Estimates, from a fitted model

Columns: ML-estimated melting point [K]; ML-estimated coefficient of thermal conductivity [W/(cm K)]; ML-estimated formation enthalpy [eV/atom]; ML-estimated mean atomic volume [Å^3]; ML-estimated Debye temperature [K]
RuSr 1200 0.208 0.12 29 178
ZnP 1200 0.0311 -0.30 17.5 380
Nd0.05Gd2.95Ga5O12 2000 0.058 -2.9 11.9 509
Ta2MoO6 [P-1] 2000 0.0324 -2.7 11.6 445
I5Mo 570 0.0098 -0.20 37 105
Mn23Ti6 1500 0.094 -0.20 13.0 446
SiPd3 1500 0.101 -0.62 14.0 320
Br4S 310 0.0098 -0.13 33 116
SmSCl [P4/nmm] 1500 0.0157 -2.5 23 277
SnCl4 290 0.0125 -1.1 32 135
As4Ba 1100 0.0103 -0.60 28 197
iridium monosulfide 1700 0.324 -0.36 15.4 279
Cu0.6Cd0.4In2Se3I 1100 0.0100 -0.60 29 172
Dy6Mg(GeSe7)2 1400 0.0076 -1.6 24 235
Mn4CuAsSe4 1300 0.0186 -0.57 22 222
Li3Mn2P8 1000 0.0437 -0.49 15.5 442
Ca2Mg [I4/mmm] 970 0.69 -0.10 36 289
KLi2GaF6 1100 0.0213 -3.1 12.5 403
lithium chlorate 500 0.0171 -0.78 12.7 352
Cl2O 230 0.0239 0.02 22 158
GdBiO3 1700 0.0147 -2.5 15.6 283
P0.9As0.1 [Fd-3m] 870 0.080 -0.05 20 324
Sc2PdO4 2100 0.068 -2.9 11.8 503
Sr2CrCoS5 1500 0.0134 -1.4 21 293
EuCdIn12O20 1900 0.0465 -2.0 13.0 399
BaSi3 [P63/mmc] 1300 0.089 -0.35 23 333
CrLi(PS3)2 1000 0.0230 -0.71 21 258
Ag6SI4 850 0.00173 -0.26 28 116
Na2Tm2Sn3O10 2000 0.0308 -2.6 12.4 492
Mg2Ni15As8Rh15 1400 0.133 -0.33 13.0 323
CaNi 1000 0.473 -0.10 22 279
InSeF 1100 0.0275 -1.6 21 218